# Output of a DFT surrogate for real and hypothetical materials (not calculations)

* HgIn4As4S [R3m], C on As's site, in the growth that favours it most: ML-r2SCAN+rVV10 with HSE06 band edges (remark: further charges may be stable) formation energy ΔE_f with the Fermi level at the center of the bandgap 3.17 eV
* orthorhombic Ag2SnTe2S [Cmc21, orthorhombic], native Ag interstitial, in the growth that favours it most: ML-r2SCAN+rVV10 with HSE06 band edges (remark: further charges may be stable) formation energy ΔE_f with the Fermi level at the center of the bandgap 0.56 eV
* tetragonal MnHfTiO6 [P42nm, tetragonal]: ML-r2SCAN+U electron effective mass m* 1.56 m_0
* Pd(001) on B-ended TaB2(0001) (aluminium diboride structure): ML-r2SCAN+rVV10 (remark: this method failed a lab check) interfacial cleavage energy 4.14 J/m2
* Ca32Po8TeSe3S20 [R-3m]: ML-GW (G0W0@r2SCAN) predicted energy gap 2.51 eV
* Ba12Zr9Mo2O36 [R-3m], Ba and Zr on each other's sites, charge: 0: ML-r2SCAN close anti-site pair energy 4.07 eV
* orthorhombic V2FePt3 [Cmmm, orthorhombic], neutral Fe vacancy, Fe-rich: ML-r2SCAN defect formation enthalpy ΔH_f 1.74 eV
* amorphous S0.43Ge0.42Sb0.15: ML-r2SCAN+rVV10 (remark: a learned potential made the glass) mass density 4.13 g/cm^3
* rhombohedral Mg2RhCu3 [R-3m, rhombohedral], (02-21) facet: ML-r2SCAN E_vac − E_F 4.08 eV
* cubic AgBr(100)/orthorhombic Sr2Sn(101): ML-r2SCAN+rVV10 with HSE06 band edges valence band discontinuity ΔE_v (positive if higher in the film) -1.65 eV
* monoclinic SbPBr4Cl2O2 [Cc, monoclinic]: ML-r2SCAN, without spin-orbit coupling, over all directions electron effective mass m* 1.30 m_0
* BaMgTaN3 [Cmcm], neutral N vacancy, N-rich: ML-r2SCAN defect formation enthalpy ΔH_f 3.43 eV